Approximate values from a learned model.

| Compound | Space group | Case | Method | Remark | Result |
|---|---|---|---|---|---|
| FeNiIr2 | I-4m2 | (116) surface | ML-DFT-r2SCAN | - | work function 5.0 eV |
| triclinic Cd4Se3S10(001) surface | P1 | from the bulk band edges | ML-DFT-r2SCAN | - | ionization potential 5.8 eV |
| orthorhombic BeMg3Te4 | Pmn2_1 | - | ML-DFT-r2SCAN | - | bulk modulus 42 GPa |
| CaY5Sb6 | C2/m | - | ML-r²SCAN+rVV10 | - | predicted band gap 0.0 eV |
| CdS0.8125Se0.1875/In0.375Ga0.625As on InP(110) | - | - | ML-HSE06 + SOC | this method failed a lab check | electron barrier from the first layer into the second -0.1 eV |
| amorphous Bi51B29Fe20 oxide | - | - | ML-DFT-r2SCAN | a learned potential made the glass | static dielectric constant 19 |
| tetragonal Bi4In2MgY2Ca3(213) surface | I-42m | - | ML-DFT-r2SCAN | - | adsorption energy of O by r2SCAN -2.1 eV |
| orthorhombic ZnRhCa2 | Pmmn | - | ML-DFT-r2SCAN | - | energy of formation -0.4 eV per atom |
| Bi4Ti3O12 | Pc | interstitial H | ML-DFT-HSE06 | further charges may be stable | transition level above valence band (0/-1) 3.6 eV |
| 1L-MoS2 on a tantalum nitride (110) electrode | - | - | ML-r²SCAN+rVV10 with HSE06 band edges | this method failed a lab check | electron barrier 0.5 eV |
| Ca5La6Y4Ti5O30 | C2/m | (20-1) surface | ML-r²SCAN+rVV10 | - | ionization potential 5.7 eV |
| Ga6Ge4O15 | P3 | interstitial O | ML-DD-RSH-CAM | further charges may be stable | transition level above valence band (0/-1) 3.3 eV |
| Cd4Sn3GeTe8 | R3m | - | ML-r²SCAN and r²SCAN+rVV10 | - | static permittivity 43 |
| Sr2ZnS3 | Pnma | - | ML-r²SCAN+rVV10 | - | mean lattice thermal conductivity with one isotope of each element at 300 K by the Boltzmann equation in r2SCAN 2.4 W/(m K) |
| orthorhombic Fe3MnB5 | Cmcm | - | ML-DFT-r2SCAN | - | shear modulus 167 GPa |
| Ca7MgZn8O16 | P1 | (111) surface | ML-DFT-r2SCAN | - | ionization potential 4.7 eV |